Machine-learning estimates, not calculations

Task: estimate the estimated r2SCAN+rVV10 result for molybdenum monocarbide (10-11) grown on Ta3AlC2(0001).
Answer: interface separation energy 5.19 J/m2

Task: estimate the estimated r2SCAN+rVV10 result for RbLaO2(0001) grown on monoclinic zirconia(110).
Answer: interface separation energy 0.24 J/m2

Q: What does estimated r2SCAN+rVV10 give for VRh3(110) grown on AgScO2(11-20) (remark: this method failed a lab check: work of separation)?
A: The interface separation energy is 1.99 J/m2.

Task: estimate the estimated r2SCAN+rVV10 result for NbIr(101) grown on Zr2InN(0001).
Answer: interface separation energy 4.67 J/m2

Q: What does estimated r2SCAN+rVV10 give for niobium diboride (0001) grown on trititanium aluminide (20-21)?
A: The interface separation energy is 5.81 J/m2.

Q: What does estimated r2SCAN+rVV10 give for Fm-3m Pb(100) on R-3m BaNiF6(10-10) (remark: this method failed a lab check: work of separation)?
A: The interface separation energy is 1.52 J/m2.

Q: What does estimated r2SCAN+rVV10 give for TmAu(110) grown on barium cerate (001) (remark: this method failed a lab check: work of separation)?
A: The interface separation energy is 2.12 J/m2.

Task: estimate the estimated r2SCAN+rVV10 result for FeNi3(111) grown on rhenium(0001).
Answer: interface separation energy 4.94 J/m2

Q: What does estimated r2SCAN+rVV10 give for P63/mmc MnSb(10-10) on P21/m TaSe3(10-2)?
A: The interface separation energy is 0.5 J/m2.

Q: What does estimated r2SCAN+rVV10 give for I4/mcm Ta2B(001) on F-43m GaAs(100) (remark: this method failed a lab check: work of separation)?
A: The interface separation energy is 3.31 J/m2.

Q: What does estimated r2SCAN+rVV10 give for strontium oxide (100) grown on rhombohedral copper aluminum oxide (01-12)?
A: The interface separation energy is 0.78 J/m2.

Q: What does estimated r2SCAN+rVV10 give for R-3 Ba2BiSbO6(11-20) on Pm-3m CsPbF3(110)?
A: The interface separation energy is 0.64 J/m2.

Task: estimate the estimated r2SCAN+rVV10 result for Pt2Si3(0001) grown on magnesium bromide (0001) (remark: this method failed a lab check: work of separation).
Answer: interface separation energy 0.43 J/m2

Task: estimate the estimated r2SCAN+rVV10 result for antimony telluride (0001) grown on magnesium tetraboride (100).
Answer: interface separation energy 0.47 J/m2

Q: What does estimated r2SCAN+rVV10 give for Fm-3m CaF2(110) on F-43m ErAuSn(110)?
A: The interface separation energy is 0.99 J/m2.

Q: What does estimated r2SCAN+rVV10 give for Pm-3n V3Sb(111) on C2/m MnPS3(001) (remark: this method failed a lab check: work of separation)?
A: The interface separation energy is 2.48 J/m2.